Surrogate-model predictions

| Formula | Method | Remark | Result |
|---|---|---|---|
| Mo$_{5}$Ge$_{3}$(101) on a MnS(100) substrate | ML-predicted r²SCAN+rVV10 | this method failed a lab check: work of separation | ideal work of separation (W$_{sep}$) 1.7 J m-2 |
| TiB$_{2}$(10$\bar{1}$1) on a WN(10$\bar{1}$0) substrate | ML-predicted r²SCAN+rVV10 | - | ideal work of separation (W$_{sep}$) 2.9 J m-2 |
| P42/mnm CoGa3(001) on Fd-3m Ti2C(100) | ML-predicted r²SCAN+rVV10 | - | ideal work of separation (W$_{sep}$) 3.2 J m-2 |
| Cu$_{2}$HgGeS$_{4}$(103) on a Si$_{2}$N$_{2}$O(100) substrate | ML-predicted r²SCAN+rVV10 | - | ideal work of separation (W$_{sep}$) 1.7 J m-2 |
| CoAl(110) on a SiO$_{2}$(100) [P4$_{1}$2$_{1}$2] substrate | ML-predicted r²SCAN+rVV10 | this method failed a lab check: work of separation | ideal work of separation (W$_{sep}$) 2.5 J m-2 |
| R-3m Ti8C5(01-12) on Fd-3m YPt2(100) | ML-predicted r²SCAN+rVV10 | - | ideal work of separation (W$_{sep}$) 3.1 J m-2 |
| TaMoN(001) on a Be$_{2}$C(111) substrate | ML-predicted r²SCAN+rVV10 | this method failed a lab check: work of separation | ideal work of separation (W$_{sep}$) 1.1 J m-2 |
| Ir(111)–NiGe(011) (MnP structure) interface | ML-predicted r²SCAN+rVV10 | this method has passed no lab check, and failed one on pairs that react | separation work 3.1 J m-2 |